glassy B₀.₅₉Al₀.₄₁OxNy (N/(N+O) = 0.26) by ML-r2SCAN+rVV10 (remark: a learned potential made the glass) => material density 2.5 g/cm3
amorphous La62Ni38 oxide by ML-r2SCAN+rVV10 (remark: a learned potential made the glass) => material density 6.2 g/cm3
glassy P₀.₄₇Hf₀.₂₆Ge₀.₂₇O₂.₂₃₅ by ML-r2SCAN+rVV10 (remark: a learned potential made the glass) => material density 4.2 g/cm3
glassy Al₂₄La₁₉S₅₇ by ML-r2SCAN+rVV10 (remark: a learned potential made the glass) => material density 4.2 g/cm3
amorphous Bi68Lu22Zr10 oxide by ML-r2SCAN+rVV10 (remark: a learned potential made the glass) => material density 8.3 g/cm3
amorphous Ba57Hf22Ti21 oxide by ML-r2SCAN+rVV10 (remark: a learned potential made the glass) => material density 5.8 g/cm3
glassy P₃₅Sb₂₂Se₄₃ by ML-r2SCAN+rVV10 (remark: a learned potential made the glass) => material density 4.4 g/cm3
glassy Zr₀.₈₁Si₀.₁₂Nb₀.₀₇O₂.₀₃₅ by ML-r2SCAN+rVV10 (remark: a learned potential made the glass) => material density 5.1 g/cm3
glassy Ag₁₁Ge₃₀Sb₂₁Te₃₈ by ML-r2SCAN+rVV10 (remark: a learned potential made the glass) => material density 6.0 g/cm3
glassy Ti₀.₉Mg₀.₁O₁.₉ by ML-r2SCAN+rVV10 (remark: a learned potential made the glass) => material density 3.9 g/cm3
glassy Ge₃₄In₁₁Se₃₂Te₂₃ by ML-r2SCAN+rVV10 (remark: a learned potential made the glass) => material density 5.2 g/cm3
melt-quenched amorphous Co₈₃P₁₇ by ML-r2SCAN (remark: a learned potential made the glass) => material density 8.3 g/cm3